Output of a DFT surrogate for possibly hypothetical materials (not simulated directly).

When rhombohedral MoPaF6 (space group R-3, No. 148) is calculated with ML-r2SCAN+U (remark: without LO-TO splitting), the highest zone-center phonon is 563 cm-1.
When the Ni$_{Cu}$ defect in orthorhombic BiCuS$_2$ (space group Pnma) is calculated with ML-r2SCAN+rVV10 with HSE06 band edges (remark: further charges may be stable), the transition level above valence band (0/-1) is 1.13 eV.
When monoclinic Li$_3$Cr$_2$TiO$_6$ (space group P2$_1$/c) is calculated with ML-r2SCAN+U, the shear modulus is 88 GPa.
We ran ML-G0W0 with spin-orbit coupling on monoclinic LiTlFPO$_3$ (space group C2) and found that its predicted band gap is 6.40 eV.
When GeSn2 (space group Fddd) is calculated with ML-r2SCAN+rVV10, the formation energy is 0.13 eV/atom.
When a crystalline Zr$_3$Mg gate electrode on amorphous SiO$_2$ is calculated with ML-r²SCAN (remark: a learned potential made the glass), the unrelaxed work of separation is 2.76 J/m².
When tetragonal BaYCo$_4$Si$_4$ (space group P4/mmm) is calculated with ML-GGA-PBEsol, the formation energy is -0.69 eV/atom.
We ran ML-r²SCAN on CoRhZnGa (space group F-43m) and found that its predicted band gap is 0.00 eV.
We ran an ML model of a learned potential on amorphous Te$_{67}$Si$_{12}$Ge$_{12}$As$_9$ and found that its density is 4.95 g/cm³.
We ran ML-r2SCAN+rVV10 on monolayer BiOBr on Sn(101) and found that its unrelaxed work of separation is 0.26 J/m².
We ran ML-r2SCAN+rVV10 on a (001)-oriented surface of orthorhombic Ba$_2$SrPbS$_4$ (space group Imma) and found that its ionization potential is 4.22 eV.
We ran ML-r²SCAN on cubic Cu$_9$Al$_3$Sn (space group P-43m) and found that its resistivity at 300 K is 15.5 μΩ cm.
We ran ML-HSE on orthorhombic PrCrB$_4$ (space group Pbam) (remark: 4f levels left out) and found that its predicted band gap is 0.17 eV.
We ran ML-r2SCAN+rVV10 on the (111) face of cubic UPa3Rb4S12 (space group Im-3m, No. 229) and found that its ionization potential is 5.00 eV.
When orthorhombic Er$_2$ZrO$_4$Se (space group Pbcm) (at 300 K) is calculated with ML-r²SCAN, the isotopically pure lattice thermal conductivity is 4.1 W/(m K).
When amorphous P7Se64S29 is calculated with ML-r2SCAN+rVV10 (remark: a learned potential made the glass), the Young's modulus is 10.9 GPa.